Estimated by a model fitted to DFT

monoclinic HfO2 (P21/c), complex of In in place of one Hf atom and a Mn_i interstitial by surrogate HSE06 -> pair binding energy (In_Hf(-1) + Mn_i(-1) → In_Hf–Mn_i(-2)) 0.04 eV